HfPdAs (space group I4/mmm) / ML-r2SCAN / least unscreened plasma energy over polarisations: 3.0 eV
Mg2AgBi5 (space group Cmcm) / ML-r2SCAN+rVV10 / least unscreened plasma energy over polarisations: 3.6 eV
Rh5Fe4 (space group Fm-3m) / ML-r2SCAN / least unscreened plasma energy over polarisations: 4.8 eV
Ga2In4V6Zr3Ba16 (space group P2) / ML-r2SCAN / least unscreened plasma energy over polarisations: 0.7 eV
PtNiAlHf (space group P4mm) / ML-r2SCAN / least unscreened plasma energy over polarisations: 4.4 eV
Mn4NiY (space group P-3m1) / ML-r2SCAN / least unscreened plasma energy over polarisations: 1.6 eV
PtAgNi2Hf8 (space group R3) / ML-r2SCAN / least unscreened plasma energy over polarisations: 1.8 eV
Sn2Ga2Pr (space group I4/mmm) / ML-r2SCAN / least unscreened plasma energy over polarisations: 3.4 eV
Zn6ScCa (space group P4/mmm) / ML-r2SCAN / least unscreened plasma energy over polarisations: 5.2 eV
Ba3Al2Si2 (space group P2) / ML-r2SCAN / least unscreened plasma energy over polarisations: 0.7 eV
MgGaNbMo (space group Pmmm) / ML-r2SCAN / least unscreened plasma energy over polarisations: 3.7 eV
Rh4VAmBa (space group I4mm) / ML-r2SCAN+U / least unscreened plasma energy over polarisations: 1.8 eV